{"formula": "tetragonal Sn2CaSe2Al10", "sg": "#123", "xc": "ML-PBEsol", "total DOS at the Fermi energy [per eV per atom]": 0.35}
{"formula": "trigonal BeCdSe2", "sg": "#156", "xc": "ML-r²SCAN", "Pugh's ductility index (B/G)": 2.4}
{"formula": "amorphous silicon boron tungsten oxide (B/(Si+B+W) = 0.25, W/(Si+B+W) = 0.24)", "xc": "ML-r²SCAN with HSE06's shift", "remark": "a learned potential made the glass; this method failed a lab check", "n at 633 nm": 1.60}
{"formula": "tetragonal PtSbAs", "sg": "#113", "xc": "ML-r²SCAN", "bandgap calculated with spin–orbit coupling (SOC) [eV]": 0.0}